All results below come from a machine-learned surrogate that estimates what the named method would give; none is a calculation or measurement. Some random noise has been added.

For a vacancy of Al next to P on La's site in rhombohedral LaAlO3 (R-3c), the surrogate HSE06 hybrid DFT pairing energy (neutral defects, > 0 is attractive) is 5.4 eV.
When the Mn interstitial attached to a vacant site bordered by two Mg in substitutional positions in α-Ge is treated with surrogate HSE06 hybrid DFT, the interstitial binding energy (relative to the existing neutral cluster and a distant neutral interstitial, positive if bound) is 2.2 eV.
The binding energy E_b for neutral defects (positive if bound) obtained with surrogate HSE06 hybrid DFT for the Ru_i–F_O center in anatase TiO2 (I41/amd, no. 141) is 0.38 eV.
Within the surrogate HSE06 hybrid DFT approximation, the complex binding energy (energy cost of separating the pair) for neutral defects for an As–Mo defect pair ($\mathrm{As_{Ge}}$–$\mathrm{Mo_{Ge}}$) in Ge takes the value 1.84 eV.
Density functional theory with surrogate HSE06 hybrid DFT puts the association energy for neutral defects (> 0 is attractive) for a complex of the silver interstitial and a substitutional bismuth impurity at the oxygen site in zircon (ZrSiO4) at 3.68 eV.
If surrogate HSE06 hybrid DFT is used for the (Ga_Zn + Ruᵢ) complex in cubic zinc(II) sulfide, the resulting binding energy (positive if they attract) (between neutral defects) is about 0.8 eV.
Surrogate HSE06 hybrid DFT binding energy (positive if they attract) (between neutral defects) for Y substituting for Ga neighboring a Mn interstitial in beta-gallium(III) oxide (C2/m): 0.63 eV.
